Values estimated by a neural network for real and hypothetical materials:

Crystal  Space group  Case  Method  Result
monoclinic ScCuTe₂  P2/m  calculated at 300 K  ML-r2SCAN+rVV10  lattice contribution to thermal conductivity in the isotopically pure limit 2.9 W/m·K
trigonal ThSn₂O₆  P3̄1m  -  ML-PBE0  estimated bandgap energy 5.8 eV